Machine-learning estimates, not calculations

At the surrogate HSE06 hybrid DFT level, Al_Ge–F_Ge in Ge shows a binding energy (positive if they attract) (Al_Ge(-1) + F_Ge(+3) → Al_Ge–F_Ge(+2)) of 1.75 eV.